Task: estimate the ML-r2SCAN meta-GGA result for Y2Au4In3 in Cmce.
Answer: interband ε2 (0.75 eV) 67

Q: What does ML-r2SCAN meta-GGA give for Sr4La7YCu4Pd2 in C2/c?
A: The absorption of a small sphere in water (700 to 1350 nm) is 5.9 μm²/μm³.